Learned estimates of DFT results for possibly hypothetical materials (not first-principles results)

Crystal & Symmetry & Case & Theory & Remark & Result \\
\hline
amorphous ZrO2–BaO–Ta2O5–SiO2 (47.1 mol% ZrO2, 32.2 mol% BaO, 14.9 mol% Ta2O5, 5.7 mol% SiO2) & - & - & ML-r2SCAN & a learned potential made the glass & static k value 17.1 \\
K2PuAsS4 & P2/m & - & ML-r2SCAN+rVV10 & - & m_e* 9.1 mₑ \\
trigonal ThCu2P2(0001)/cubic BaF2(111) & - & - & ML-r2SCAN+rVV10 & this method failed a lab check & separation work 0.55 J/m2 \\
Mn4Cu3 & I4/mmm & - & ML-r2SCAN, quasi-harmonic to first order & - & r²SCAN orientation-averaged coefficient of linear thermal expansion at 300 K 15.1 ppm/K \\
Zr2CuN & P63/mmc & - & ML-r2SCAN, quasi-harmonic to first order & - & r²SCAN orientation-averaged coefficient of linear thermal expansion at 300 K 9.0 ppm/K \\
La2O3 & Ia-3 & neutral O vacancy, O-rich & ML-r2SCAN & - & formation energy E_f 6.65 eV \\
USn2Se4 & Pbam & - & ML-r2SCAN+rVV10 & - & m_e* 4.3 mₑ \\
Ce3W2C3N12 & Pm-3n & - & ML-G0W0 with spin-orbit coupling & - & predicted band gap 1.18 eV \\
amorphous Zn0.81Al0.19O0.34N0.51 & - & - & ML-r2SCAN with HSE06's shift & a learned potential made the glass; this method failed a lab check & predicted Tauc gap 2.10 eV \\
LaAgTe2 & P1 & - & ML-r2SCAN & - & static dielectric constant 19.6 \\
K4Cu2C2Se & C2/c & (111) surface & ML-r2SCAN & - & ionization energy 2.33 eV \\
crystalline Ir3Zr/a-HfSiO4 stack, interfacial oxygen 2 nm⁻² & - & - & ML-r2SCAN & a learned potential made the glass; this method failed a lab check & eWF 4.85 eV \\
ordered Zn0.25Cd0.75Te & P-43m & - & ML-r2SCAN+rVV10 & - & average linear thermal expansion coefficient at 300 K 5.8 ppm/K \\
Tl2GaPd15S3 & C2 & - & ML-r2SCAN & - & G 32.4 GPa \\
BaCu2Ge & Cmcm & - & ML-r2SCAN & - & predicted band gap 0.00 eV \\
CuScS2 & P3m1 & vanadium substituting for Sc & ML-r2SCAN with HSE06 band edges & further charges may be stable & (0/1-) level relative to the valence band maximum 0.95 eV \\
amorphous HfO2–MgO–SiO2 (44 mol% HfO2, 29 mol% MgO, 27 mol% SiO2) & - & - & ML-r2SCAN with HSE06's shift & a learned potential made the glass; this method failed a lab check & predicted Tauc gap 5.88 eV \\
Na2(BrO3)(OH) & C2 & - & ML-HSE06 & - & predicted band gap 5.24 eV \\
Nb6RhAu & Pm-3 & (111) face & ML-r2SCAN & - & E_surf 2.49 J/m2 \\
amorphous Si68La26Al6 oxynitride with 31% N & - & - & ML-r2SCAN & a learned potential made the glass & formation energy -2.52 eV per atom \\
Ag2CdSiTe4 & I-42m & Sr on Ag's site & ML-HSE06 & further charges may be stable & (1+/0) level relative to the valence band maximum 1.10 eV \\
Bi10Mo3O24 & C2 & interstitial H & ML-r2SCAN with HSE06 band edges & further charges may be stable & (1+/0) level relative to the valence band maximum 2.78 eV \\
amorphous Te58N34Co8 oxide & - & - & ML-r2SCAN & a learned potential made the glass & static k value 19.0 \\
Ba3CaZrCd2O8 & P21/m & - & ML-HSE06 & - & enthalpy of formation -2.48 eV per atom \\